Estimated by a model fitted to DFT

Compound	Space group	System	Functional	Result
SiC	-	interstitially diffusing Ni [+2], 4H	surrogate HSE06	energy barrier for diffusion (excluding formation) 2.32 eV
fluorite CaF2	-	Pt_int in the 0 charge state	estimated r2SCAN	kinetic barrier to long-range diffusion 1.06 eV
BAs	F-43m	Ti_int with charge +2, zinc-blende	estimated r2SCAN	kinetic barrier to long-range diffusion 2.58 eV
In2O3	Ia-3	Sn(i), q = 0, bixbyite	estimated r2SCAN	migration barrier 1.26 eV
MgO	-	P interstitial in the +5 charge state, rock-salt	ML-predicted r2SCAN	migration enthalpy 3.38 eV
YOF	-	W(i), q = +3, rhombohedral	ML-r2SCAN	hopping barrier for long-range diffusion 2.01 eV
Si	Fd-3m	interstitial Bi diffusion, diamond-cubic, charge +1	estimated r2SCAN	migration barrier 1.14 eV
rutile TiO2	-	Mo_int in the +4 charge state	surrogate HSE06	migration energy 1.59 eV
HfO2	Pca21	I migration by the vacancy mechanism, polar orthorhombic, on O's site, paired with a vacancy of O, charge +3	ML-r2SCAN	long-range migration barrier 2.13 eV
ZnTe	F-43m	C_int(0), zinc-blende	ML-estimated r2SCAN	migration barrier 0.62 eV
AlN	P63mc	Sr on interstitial sites, q = +2, wurtzite	surrogate r2SCAN	rate-limiting migration barrier 0.95 eV
zinc-blende GaSb	-	Sn interstitial in charge state 0	ML-HSE06	migration barrier 0.9 eV
Al2O3	-	Co atom at an interstitial site in charge state +2, θ-phase	ML-r2SCAN	migration barrier 0.43 eV
GeO2	P3121	vacancy-mediated Te diffusion, α-quartz, on O's site, paired with a vacancy of O, charge +2	ML-estimated r2SCAN	kinetic barrier to long-range diffusion 3.13 eV